Machine-learning estimates, not calculations

Calculations on NiSb2(010) deposited on TbMg(100) with surrogate r²SCAN+rVV10 yield a work of separation of 2.74 J/m². With surrogate r²SCAN+rVV10, we obtain for P63/mmc Zr(0001) on Fm-3m NaCl(110) (remark: this method failed a lab check: work of separation) a work of separation of 0.76 J/m². Calculations on the Na(110)–LiCl(110) (rock salt structure) interface with surrogate r²SCAN+rVV10 (remark: this method failed a lab check: a work of adhesion's change between two substrates) yield a work of separation of 0.3 J/m². With surrogate r²SCAN+rVV10, we obtain for I41md TaP(103) on Pm-3m HoMg(110) a work of separation of 2.72 J/m². Calculations on Al(001) on Li2SiO3(100) (lithium metasilicate structure) with surrogate r²SCAN+rVV10 (remark: this method failed a lab check: a work of adhesion's change between two substrates) yield a work of separation of 0.47 J/m². With surrogate r²SCAN+rVV10, we obtain for ZrS2(0001) deposited on MgPSe3(0001) a work of separation of 0.28 J/m². Calculations on P-6m2 WC(11-20) on I4/mmm TiGa3(101) with surrogate r²SCAN+rVV10 yield a work of separation of 3.74 J/m². With surrogate r²SCAN+rVV10, we obtain for the Pd(111)–RuB2(210) (ruthenium diboride structure) interface (remark: this method has passed no lab check, and failed one on pairs that react) a work of separation of 3.96 J/m².